# ML estimates for materials that may not exist (not calculations)

Calculations on the (111) surface of C1 Se2 Y3 [Fddd] with ML-DFT-r2SCAN yield an adsorption energy of H by r2SCAN of -0.88 eV.
Calculations on the (10-12) surface of La1 Na1 Se2 [P-3m1] with ML-DFT-r2SCAN yield an adsorption energy of H by r2SCAN of 1.30 eV.
Calculations on the (0001) surface of Ga1 P3 [R-3m] with ML-RPBE yield an adsorption energy of H by RPBE of -0.05 eV.
Calculations on the (100) surface of Ag2SnSe3 [Cmc21] with an ML model of the study of adsorption in HSE06+D4 (starting from r²SCAN's structures) yield an adsorption energy of CO by HSE06+D4 of -0.20 eV.
Calculations on the (111) surface of Cr1 Mn2 [Fm-3m] with ML-RPBE yield an adsorption energy of O by RPBE of -1.35 eV.
Calculations on the (210) surface of Rh2Be2Sn [P4/mbm] with an ML model of the study of adsorption in HSE06+D4 (starting from r²SCAN's structures) yield an adsorption energy of H by HSE06+D4 of -0.62 eV.
Calculations on the (001) surface of Ir3 Sc4 Si1 [P4/mmm] with ML-DFT-r2SCAN yield an adsorption energy of F by r2SCAN of -2.41 eV.
Calculations on the (110) surface of Ca1 Mg2 Mn1 S4 [I4/mmm] with ML-BEEF-vdW, on RPBE's structures yield an adsorption energy of OOH by BEEF-vdW of 3.60 eV.
Calculations on the (0001) surface of S1 Sb2 [P-3m1] with an ML model of the study of adsorption in HSE06+D4 (starting from r²SCAN+rVV10's structures) yield an adsorption energy of CO by HSE06+D4 of -0.06 eV.
With ML-RPBE, we obtain for the (112) surface of Am2 Ra1 S5 Zn1 [I4/mcm] an adsorption energy of O by RPBE of 1.07 eV.
Calculations on the (0001) surface of Be5 Pt3 [R-3m] with ML-RPBE yield an adsorption energy of OH by RPBE of -1.04 eV.
Calculations on the (001) surface of Bi2 In1 Te1 [P4/mmm] with ML-RPBE yield an adsorption energy of H by RPBE of 0.59 eV.
Calculations on the (001) surface of Ga1 Ir1 Pd1 Zr1 [I-4m2] with ML-RPBE yield an adsorption energy of CH3 by RPBE of 0.65 eV.
With ML-RPBE, we obtain for the (311) surface of Ga16 Nb4 V3 W1 [P222] an adsorption energy of H by RPBE of -0.42 eV.
Calculations on the (10-10) surface of Sc2 Si1 [P-62m] with ML-RPBE yield an adsorption energy of S by RPBE of -3.65 eV.
Calculations on the (111) surface of Ta15 Ti2 Tl4 W1 [Amm2] with an ML model of the study of adsorption in HSE06+D4 (starting from r²SCAN's structures) yield an adsorption energy of O by HSE06+D4 of -3.00 eV.
Calculations on the (100) surface of yttrium disilicide [I41/amd] with ML-DFT-r2SCAN yield an adsorption energy of H by r2SCAN of 0.02 eV.
With an ML model of the study of adsorption in HSE06+D4 (starting from r²SCAN's structures), we obtain for the (103) surface of TbPt2Be2 [I4/mmm] an adsorption energy of F by HSE06+D4 of -2.39 eV.
With an ML model of the study of adsorption in HSE06+D4 (starting from r²SCAN's structures), we obtain for the (10-14) surface of Sb3 Se1 [R-3m] an adsorption energy of O by HSE06+D4 of 1.06 eV.
Calculations on the (112) surface of Bi2 Cd1 Mg1 Ni4 [P42/ncm] with ML-DFT-r2SCAN yield an adsorption energy of N by r2SCAN of -0.08 eV.
With ML-RPBE, we obtain for the (210) surface of Ge1 Ho1 Ni1 [Pnma] an adsorption energy of O by RPBE of -1.21 eV.
With ML-DFT-r2SCAN, we obtain for the (011) surface of Hf1 In1 Mn1 S3 [P-1] an adsorption energy of CO by r2SCAN of -0.64 eV.
Calculations on the (110) surface of Hf2AlRu [Fm-3m] with ML-RPBE yield an adsorption energy of Cl by RPBE of -2.07 eV.
Calculations on the (21-30) surface of As1 C1 Ta2 [P63/mmc] with ML-RPBE yield an adsorption energy of O by RPBE of -1.42 eV.
With ML-RPBE, we obtain for the (0001) surface of TiMo6Mn [R-3m] an adsorption energy of H by RPBE of -0.64 eV.
With an ML model of the study of adsorption in HSE06+D4 (starting from r²SCAN's structures), we obtain for the (112) surface of F1 Pd6 Ta1 [P4/mmm] an adsorption energy of O by HSE06+D4 of -0.49 eV.
With ML-RPBE, we obtain for the (001) surface of magnesium pyrosulfate [P21] an adsorption energy of H by RPBE of 1.21 eV.
With an ML model of the study of adsorption in HSE06+D4 (starting from r²SCAN+rVV10's structures), we obtain for the (12-32) surface of O6 Ru1 Zn3 [R-3] an adsorption energy of CO by HSE06+D4 of -0.93 eV.
With ML-RPBE, we obtain for the (111) surface of Al1 Pd2 Sn2 [C222] an adsorption energy of N by RPBE of 0.58 eV.
Calculations on the (111) surface of Nb3 Ta13 [Amm2] with ML-BEEF-vdW, on RPBE's structures yield an adsorption energy of Cl by BEEF-vdW of -2.29 eV.
Calculations on the (110) surface of Ge2 Zn1 [Pna21] with an ML model of the study of adsorption in HSE06 (starting from r²SCAN's structures) yield an adsorption energy of H by HSE06 of 0.18 eV.
Calculations on the (111) surface of Al1 Si3 [P-4m2] with an ML model of the study of adsorption in HSE06 (starting from r²SCAN's structures) yield an adsorption energy of H by HSE06 of -0.63 eV.